Estimated by a model fitted to DFT

estimated DFT-HSE06 predicts that B on C's site next to Lu on C's site in C (Fd-3m) has an association energy (positive = bound) for B_C[-] + Lu_C[2+] ⇌ (B_C–Lu_C)[+] of 3.09 eV.
ML-estimated DFT-HSE06 predicts that the B-B pair (B_Ga–B_Ga) in wurtzite gallium(III) nitride (P6_3mc, hexagonal) has an association energy (positive = bound) for B_Ga[0] + B_Ga[0] ⇌ (B_Ga–B_Ga)[0] of -0.05 eV.
ML-estimated DFT-HSE06 gives the Re-C pair (Re_Ti–C_O) in anatase (titania) an association energy (positive = bound) for neutral defects of 1.52 eV.
ML-estimated DFT-HSE06 gives B on Si's site next to Zn on Si's site in α-quartz SiO2 (P3221) an association energy (positive = bound) for neutral defects of 1.55 eV.
surrogate DFT-HSE06 gives the Co-C pair (Co_i–C_O) in monoclinic hafnia an association energy (positive = bound) for C_O[2-] + Co_i[0] ⇌ (C_O–Co_i)[2-] of 0.64 eV.
ML-DFT-HSE06 gives the C-Na pair (C_i–Na_Ga) in beta-gallium(III) oxide (C2/m, monoclinic) an association energy (positive = bound) for Na_Ga[2-] + C_i[+] ⇌ (Na_Ga–C_i)[-] of 1.26 eV.
surrogate DFT-HSE06 gives the vacancy-Hf pair (Vac_P–Hf_In) in cubic indium(III) phosphide (F-43m, cubic) an association energy (positive = bound) for E_F = E_v + E_g/2 of -0.26 eV.
estimated DFT-HSE06 predicts that the C-Be pair (C_Al–Be_Al) in w-aluminum nitride has an association energy (positive = bound) for Be_Al[0] + C_Al[+] ⇌ (Be_Al–C_Al)[+] of 0.85 eV.
ML-estimated DFT-HSE06 predicts that Na on Ce's site next to Sc on Ce's site in ceria (CeO2) (Fm-3m) has an association energy (positive = bound) for Na_Ce[0] + Sc_Ce[-] ⇌ (Na_Ce–Sc_Ce)[-] of 0.83 eV.
ML-DFT-HSE06 predicts that the K-Al pair (K_i–Al_Si) in hafnon (hafnium orthosilicate) has an association energy (positive = bound) for Al_Si[-] + K_i[-] ⇌ (Al_Si–K_i)[2-] of -0.12 eV.
ML-predicted DFT-HSE06 gives interstitial Mn next to interstitial Na in diamond cubic Si (Fd-3m) an association energy (positive = bound) for p-type limit, E_F = E_v of -0.46 eV.
ML-DFT-HSE06 gives the Zn-Ba pair (Zn_Sn–Ba_Sn) in rutile stannic oxide an association energy (positive = bound) for Ba_Sn[-] + Zn_Sn[2-] ⇌ (Ba_Sn–Zn_Sn)[3-] of 0.21 eV.
estimated DFT-HSE06 predicts that the Be-P pair (Be_i–P_Si) in 4H-silicon carbide has an association energy (positive = bound) for P_Si[+] + Be_i[2+] ⇌ (P_Si–Be_i)[3+] of -1.1 eV.
estimated DFT-HSE06 gives the F-Ca pair (F_i–Ca_Ga) in InGaZnO4 (IGZO) (P2/m, monoclinic) (an ordered alloy) an association energy (positive = bound) for Ca_Ga[0] + F_i[0] ⇌ (Ca_Ga–F_i)[0] of 1.14 eV.
ML-DFT-HSE06 gives the P-N pair (P_Ge–N_Ge) in diamond-cubic germanium (Fd-3m, cubic) an association energy (positive = bound) for N_Ge[-] + P_Ge[+] ⇌ (N_Ge–P_Ge)[0] of 1.1 eV.
surrogate DFT-HSE06 gives the F-Ti pair (F_i–Ti_Si) in Si2N2O (disilicon dinitride oxide) (Cmc2_1, orthorhombic) an association energy (positive = bound) for Ti_Si[2-] + F_i[-] ⇌ (Ti_Si–F_i)[3-] of -0.25 eV.
surrogate DFT-HSE06 predicts that the Nb-Fe pair (Nb_Zr–Fe_Zr) in ZrSiO4 (zirconium orthosilicate) (I4_1/amd, tetragonal) has an association energy (positive = bound) for Fe_Zr[-] + Nb_Zr[0] ⇌ (Fe_Zr–Nb_Zr)[-] of 0.24 eV.
surrogate DFT-HSE06 predicts that the P-Hf pair (P_O–Hf_Al) in alpha-aluminum oxide (R-3c, rhombohedral) has an association energy (positive = bound) for Hf_Al[+] + P_O[3+] ⇌ (Hf_Al–P_O)[4+] of -0.7 eV.
ML-DFT-HSE06 gives the Sc-Mg pair (Sc_Si–Mg_Si) in beta-silicon nitride an association energy (positive = bound) for n-type limit, E_F = E_c of -1.31 eV.
ML-DFT-HSE06 predicts that the Si-Mg pair (Si_Zr–Mg_Zr) in HfZrO4 (HZO) (Pc, monoclinic) (an ordered alloy) has an association energy (positive = bound) for neutral defects of 1.41 eV.
estimated DFT-HSE06 gives the W-N pair (W_Ga–N_As) in ZB gallium(III) arsenide an association energy (positive = bound) for N_As[0] + W_Ga[2+] ⇌ (N_As–W_Ga)[2+] of 0.12 eV.
ML-predicted DFT-HSE06 gives the H-Ca pair (H_i–Ca_Sr) in tetragonal STO (I4/mcm, tetragonal) an association energy (positive = bound) for E_F = E_v + E_g/2 of -0.07 eV.
ML-DFT-HSE06 gives the Pd-Au pair (Pd_Si–Au_Si) in zincblende SiGe (an ordered alloy) an association energy (positive = bound) for neutral defects of 0.36 eV.
estimated DFT-HSE06 predicts that the Be-Lu pair (Be_i–Lu_Ga) in zincblende gallium(III) phosphide (F-43m, cubic) has an association energy (positive = bound) for neutral defects of 0.3 eV.
ML-DFT-HSE06 gives Ba on Zr's site next to Sc on Zr's site in monoclinic ZrO2 (P21/c) an association energy (positive = bound) for Ba_Zr[+] + Sc_Zr[-] ⇌ (Ba_Zr–Sc_Zr)[0] of 0.92 eV.
ML-estimated DFT-HSE06 predicts that the vacancy-F pair (Vac_N–F_N) in h-boron nitride (P6_3/mmc, hexagonal) has an association energy (positive = bound) for F_N[0] + Vac_N[0] ⇌ (F_N–Vac_N)[0] of 1.25 eV.
surrogate DFT-HSE06 predicts that F on O's site next to Te on O's site in MgO (Fm-3m) has an association energy (positive = bound) for F_O[+] + Te_O[4+] ⇌ (F_O–Te_O)[5+] of -1 eV.
ML-estimated DFT-HSE06 gives the Nb-Fe pair (Nb_W–Fe_W) in 2H-tungsten diselenide an association energy (positive = bound) for Fe_W[0] + Nb_W[-] + h⁺ ⇌ (Fe_W–Nb_W)[0] of 0.1 eV.
surrogate DFT-HSE06 predicts that F on O's site next to Ge on Sn's site in α-SnO (P4/nmm) has an association energy (positive = bound) for neutral defects of 0 eV.